Ac2HfC2 (P-3m1); ML-r²SCAN+D4; magnetic moment per atom 0.000 Bohr magnetons per atom
NiSiN2 (#131); ML-r²SCAN; magnetic moment per atom 0.001 Bohr magnetons per atom
K2Ca2Ge3Sb6O24 (#160); ML-HSE06; magnetic moment per atom 0.000 Bohr magnetons per atom
MgIn2SiP4 (#31); ML-HSE06; magnetic moment per atom 0.000 Bohr magnetons per atom
TiNb2O6 (#14); ML-HSE06; magnetic moment per atom 0.001 Bohr magnetons per atom
Ti6VBi (#38); ML-r²SCAN; magnetic moment per atom 0.001 Bohr magnetons per atom
Ra2Ca3O5 (#166); ML-r²SCAN; magnetic moment per atom 0.000 Bohr magnetons per atom
Ba3Ca2Hf2Ta (#1); ML-r²SCAN; magnetic moment per atom 0.002 Bohr magnetons per atom